{"compound": "silver antimony selenide(10-14) surface", "space_group": "#166", "method": "ML-r2SCAN+rVV10", "valence band maximum below the vacuum level [eV]": 4.42}
{"compound": "amorphous Co55N24B21", "method": "ML-r²SCAN", "remark": "a learned potential made the glass; the modulus is about 15% above a fully relaxed glass's", "Young's modulus of elasticity [GPa]": 175}
{"compound": "glassy Te-As-Sb-Al (35 at.% As, 16 at.% Sb and 13 at.% Al, balance Te)", "method": "ML-HSE", "remark": "a learned potential made the glass", "predicted electronic gap not counting tail states [eV]": 1.49}
{"compound": "PtSe2(0001) deposited on LiI(100), lattice match 2", "method": "ML-r2SCAN+rVV10 with HSE06 band edges", "remark": "this method failed a lab check", "n-type SBH [eV]": 3.60}
{"compound": "Rh3Fe2CuS8", "space_group": "#160", "system": "Rh_Cu", "method": "ML-DD-RSH-CAM", "remark": "further charges may be stable", "ε(0/-) − Ev [eV]": 1.11}
{"compound": "β-Al1.5In0.25Ga0.25O3/β-Al0.75In0.5Ga0.75O3 heterostructure on a (001) β-Al0.75Ga1.25O3 substrate", "method": "an ML model of a dielectric-dependent hybrid+SOC", "remark": "this method failed a lab check", "valence band offset Ev(β-Al1.5In0.25Ga0.25O3) − Ev(β-Al0.75In0.5Ga0.75O3) [eV]": -0.45}
{"compound": "amorphous Sr62Cr38 oxide", "method": "ML-r2SCAN+rVV10", "remark": "a learned potential made the glass", "volumetric mass density [g/cm³]": 4.58}
{"compound": "amorphous Hf36Al34Pb30 oxide", "method": "ML-r2SCAN+rVV10", "remark": "a learned potential made the glass", "volumetric mass density [g/cm³]": 7.40}
{"compound": "interface between Ag(001) and Al2SiO5(101) (andalusite structure)", "method": "ML-r2SCAN+rVV10", "remark": "this method failed a lab check", "work of separation W_sep [J m⁻²]": 0.60}
{"compound": "Ag(110)/ML ZrSe3 contact", "method": "ML-r2SCAN+rVV10", "unrelaxed W_sep [J m⁻²]": 1.18}
{"compound": "t-ZrO2(001) on Ca2Si(001)", "method": "ML-r2SCAN+rVV10 with HSE06 band edges", "valence band offset Ev(ZrO2) − Ev(Ca2Si) [eV]": -4.87}
{"compound": "SnMn2", "space_group": "#157", "method": "ML-r²SCAN", "formation energy per atom [eV per atom]": 0.00}
{"compound": "HZnNbO4(001) surface", "space_group": "#95", "system": "from the bulk band edges", "method": "ML-r²SCAN", "valence band maximum below the vacuum level [eV]": 7.24}
{"compound": "IrLa3Si6O18", "space_group": "#143", "method": "ML-r²SCAN", "remark": "without LO-TO splitting", "maximum zone-center phonon frequency (no LO-TO splitting) [cm⁻¹]": 1117}
{"compound": "C12H11CdN5O6", "space_group": "P21/c", "method": "ML-r2SCAN+rVV10", "predicted VBM–CBM gap [eV]": 2.99}
{"compound": "Ni3Sn4(100) deposited on hexagonal MoS2(0001)", "method": "ML-r2SCAN+rVV10 with HSE06 band edges", "remark": "this method failed a lab check", "n-type SBH [eV]": 0.54}
{"compound": "interface between a-P0.7Hf0.3O2.35 and ML WS2", "method": "ML-r2SCAN with hybrid band edges", "remark": "a learned potential made the glass; this method failed a lab check", "conduction band offset (barrier for electrons) [eV]": 2.40}
{"compound": "CrAg2BaS4", "space_group": "#23", "method": "ML-r2SCAN, over all directions", "electron band mass [m_e]": 2.37}
{"compound": "glassy hafnium silicon aluminum oxide (Hf0.69Si0.21Al0.1O1.95)", "method": "ML-r²SCAN", "remark": "a learned potential made the glass", "static relative permittivity": 13.9}
{"compound": "P-1 Mg2V2O7(001) on F-43m InSb(110)", "method": "ML-r2SCAN+rVV10", "remark": "this method failed a lab check", "work of separation W_sep [J m⁻²]": 0.27}
{"compound": "R-3m RbLuO2(10-14) on Imma NiFe2O4(010) [spinel (110)], fit 2", "method": "ML-r2SCAN+rVV10", "remark": "this method failed a lab check", "work of separation W_sep [J m⁻²]": 1.37}
{"compound": "interface between Al(001) and LaInO3(010) (orthorhombic perovskite structure)", "method": "ML-r2SCAN+rVV10 with HSE06 band edges", "n-type SBH [eV]": 1.00}
{"compound": "Al2SrGe2O8", "space_group": "#15", "system": "Al_Ge", "method": "ML-HSE", "remark": "further charges may be stable", "ε(0/-) − Ev [eV]": 1.28}
{"compound": "VAl3O6", "space_group": "#2", "system": "for T = 300 K", "method": "ML-r2SCAN+U", "kL (no isotope scattering) [W m-1 K-1]": 20.0}
{"compound": "Ga2CaTe4", "space_group": "#2", "method": "ML-r2SCAN+rVV10", "hole effective mass [m_e]": 0.56}
{"compound": "glassy Se-As-Ge-Te (27 at.% As, 19 at.% Ge and 12 at.% Te, balance Se)", "method": "ML-r²SCAN", "remark": "a learned potential made the glass", "static relative permittivity": 12.1}
{"compound": "CuSe2O6F2", "space_group": "#2", "method": "ML-r2SCAN+rVV10 and HSE06", "high-frequency dielectric constant": 2.76}
{"compound": "Al4ThC4", "space_group": "#164", "method": "ML-HSE", "predicted VBM–CBM gap [eV]": 0.24}
{"compound": "Pd9Ag2MnMg12Sr", "space_group": "#150", "method": "ML-r2SCAN, quasi-harmonic to first order", "r2SCAN-calculated average linear thermal expansivity at T = 300 K [10⁻⁶/K]": 15.8}
{"compound": "Au3La on amorphous HfO2 with 4.5 O/nm² between them", "method": "ML-r²SCAN", "remark": "a learned potential made the glass", "rigid work of separation [J m⁻²]": 3.47}
{"compound": "cubic ZnS(110) on GaSb(100), lattice match 2", "method": "ML-r2SCAN+rVV10 with HSE06 band edges", "valence band offset Ev(ZnS) − Ev(GaSb) [eV]": -1.96}
{"compound": "glassy ZnSiON (22.8 at.% Zn, 20.2 at.% Si, 44.4 at.% O and 12.5 at.% N)", "method": "ML-r²SCAN", "remark": "a learned potential made the glass", "static relative permittivity": 8.9}